Surrogate-model predictions

Formula  Theory  W$_{sep}$ [J m-2]
β-Ta$_{2}$N(0001) on top of B2 TbMg(100)  estimated r2SCAN+rVV10  3.67
cubic LaPt$_{2}$(100) on top of orthorhombic Ir$_{2}$Si(100)  estimated r2SCAN+rVV10  3.82